compound, symmetry, method, remark, predicted smallest valence-to-conduction band separation at the same k-point [eV]
Tl3Na2GaBr6, C2/m, ML-DFT-HSE06, -, 2.9
Li2Ba3Te2F4, I4/mmm, ML-HSEsol, -, 3.1
AcSc₄N₅, "P3̄m1, trigonal", ML-DFT-r2SCAN, -, 0.8
Hg₇Ru(BO₃)₆, "C2/c, monoclinic", ML-DFT-r2SCAN, -, 0.9
LiLaTi₂O₆, "Pmc2₁, orthorhombic", ML-DFT-HSE06, -, 4.5
HfSnO₄, "P2/c, monoclinic", ML-HSE06+D3, -, 5.3
Rb₂HfU₃O₁₂, "R3̄m, rhombohedral", ML-DFT-r2SCAN, -, 2.1
HgWTe₂, "P4̄, tetragonal", ML-DFT-HSE06, -, 1.1
Ba₄OTe₂S, "Imma, orthorhombic", ML-DFT-HSE06, -, 2.4
Ba₇Pd(AlO₃)₆, "R3̄, rhombohedral", ML-DFT-HSE06, -, 3.7
CsBi(CO3)2, C2/c, ML-DFT-r2SCAN, -, 4.6
CuScAs₂O₇, "C2, monoclinic", ML-GW (G0W0 from r2SCAN), -, 1.9
manganese orthosilicate, "C2/m, monoclinic", ML-r2SCANh, -, 3.4
Mg8Ni3Mn2O13, P1, ML-DFT-r2SCAN, -, 1.9
SrEu(CN₂)Cl₂, "Cm, monoclinic", ML-DFT-r2SCAN, -, 1.3
BaCaCuO₃, "C2/m, monoclinic", ML-DFT-HSE06, -, 3.2
Ac₃Tc₂F₁₀, "C2/m, monoclinic", ML-DFT-HSE06, -, 1.6
KSeIO6, Cc, ML-DFT-r2SCAN, -, 3.5
BaSr3Zr2Ge2O12, R3m, ML-r2SCAN+rVV10, -, 4.5
RbTl₂ZnAt₅, "P1̄, triclinic", ML-r2SCAN+rVV10, -, 2.5
RbNaZrAg₄Pt₂Cl₁₈, "P3̄1c, trigonal", ML-r2SCAN+rVV10, -, 1.5
Fr₃Rb₂AuSb₂, "R3̄m, rhombohedral", ML-r2SCAN+rVV10, -, 1.3
CsRb4H5, P63mc, ML-DFT-HSE06, -, 3.8
MgCdIn₄Se₂S₆, "P2, monoclinic", ML-DFT-HSE06, -, 2.3
BiP₆F, "Pnma, orthorhombic", ML-DFT-HSE06, -, 1.6
Na₂ZrTe₂Se, "C2/m, monoclinic", ML-r2SCAN+rVV10, -, 1.2
C12H18Cl2O4, P21, ML-r2SCAN+rVV10, -, 4.8
BaTb₂Y₂O₇, "P4₂/mnm, tetragonal", ML-DFT-r2SCAN, 4f levels left out, 4.3
Mg₄PBr₅, "P2₁/m, monoclinic", ML-r2SCAN+rVV10, -, 2.8
MgCoS2, R3m, ML-DFT-HSE06, -, 3.1
SrHAsO4·H2O, Pbca, ML-DFT-HSE06, -, 6.2
CsBiMnO₃, "Cmcm, orthorhombic", ML-r2SCAN+U, -, 1.9